# Surrogate-model predictions for materials that may not exist (not simulated directly)

We ran ML-G0W0 with spin-orbit coupling on Rb3InSb2 (Ibam, no. 72) and found that its predicted electronic band gap is 1.35 eV.
We ran ML-HSE on Rb2LiYF6 (Fm-3m, no. 225) and found that its predicted electronic band gap is 9.59 eV.
When V9W5Se24 (Pmm2, no. 25) is calculated with ML-HSE, the predicted electronic band gap is 0.30 eV.
We ran ML-HSE on Ac2(C2O4)3·6H2O (P-1, no. 2) and found that its predicted electronic band gap is 5.18 eV.
We ran ML-HSE on C18H22CuN4O6 (P-1, no. 2) and found that its predicted electronic band gap is 3.74 eV.
When RbAlBr4 (Pnma, no. 62) is calculated with ML-HSE, the predicted electronic band gap is 5.57 eV.
When In2ONF (Ibca, no. 73) is calculated with ML-HSE, the predicted electronic band gap is 1.62 eV.
When YZn3As3 (R-3, no. 148) is calculated with ML-HSE, the predicted electronic band gap is 1.04 eV.
We ran ML-HSE on MgZn5O6 (P6_322, no. 182) and found that its predicted electronic band gap is 2.79 eV.
We ran ML-GW (G₀W₀@r2SCAN) on melilite-type Ba2ZnGe2O7 and found that its predicted electronic band gap is 5.98 eV.
We ran ML-PBE0 on Ba17Sr9ScO27 (Cm, no. 8) and found that its predicted electronic band gap is 0.23 eV.
When Rb2Ga10Co3Sb14 (I41/a) is calculated with ML-DD-RSH-CAM with spin-orbit coupling, the predicted electronic band gap is 0.45 eV.
We ran ML-HSE on Rb2NiZrS4 (Fddd, no. 70) and found that its predicted electronic band gap is 2.24 eV.
We ran ML-GW (G₀W₀@r2SCAN) on Ag4O2N2Se (Pna2_1, no. 33) and found that its predicted electronic band gap is 1.75 eV.
When TaFe2OsO7 (C2, no. 5) is calculated with ML-HSE, the predicted electronic band gap is 1.44 eV.
We ran ML-HSE on GaTeCl (P3_2, no. 145) and found that its predicted electronic band gap is 3.03 eV.
We ran ML-HSE on Ba2SrCuNb2O9 (P-3m1) and found that its predicted electronic band gap is 3.26 eV.
When KLiSeO3·2H2O (P1) is calculated with ML-HSE, the predicted electronic band gap is 6.13 eV.
We ran ML-HSE on Tm(SeO4)(OH) (P2_1/c, no. 14) (remark: 4f levels left out) and found that its predicted electronic band gap is 5.88 eV.
We ran an ML model of an optimally tuned hybrid with spin-orbit coupling on ScZnVO4 (Cmcm, no. 63) and found that its predicted electronic band gap is 3.33 eV.
When Sr4Zn2O (P4mm, no. 99) is calculated with ML-HSE, the predicted electronic band gap is 0.00 eV.
When MgPtPu2O8 (Cmmm) is calculated with ML-HSE, the predicted electronic band gap is 1.57 eV.
We ran ML-GW (G₀W₀@r2SCAN) on Si3O4 (P4_2/mbc, no. 135) and found that its predicted electronic band gap is 5.36 eV.
When Bi4CeS7 (C2/m, no. 12) is calculated with ML-HSE, the predicted electronic band gap is 0.27 eV.
When CaCo3Fe8O16 (R3m, no. 160) is calculated with ML-HSE, the predicted electronic band gap is 1.93 eV.
We ran ML-DD-RSH-CAM on perovskite dysprosium orthogallate (remark: 4f levels left out) and found that its predicted electronic band gap is 7.14 eV.
We ran ML-G0W0 with spin-orbit coupling on Be3ZnSe4 (Pmn2_1, no. 31) and found that its predicted electronic band gap is 4.42 eV.
We ran ML-HSE on Ba7Al2ZnHgTe11 (P1, no. 1) and found that its predicted electronic band gap is 2.26 eV.
We ran ML-HSE on La2HoMgO5Cl (P2_1/c, no. 14) (remark: 4f levels left out) and found that its predicted electronic band gap is 5.72 eV.
When Tl2Ge2O5 (R32, no. 155) is calculated with ML-HSE, the predicted electronic band gap is 3.90 eV.
When RbBaAsS4 (P2_1/m, no. 11) is calculated with ML-HSE, the predicted electronic band gap is 3.01 eV.
We ran ML-HSE on Cd2Sb3RuBr3Cl9 (Pnma, no. 62) and found that its predicted electronic band gap is 2.18 eV.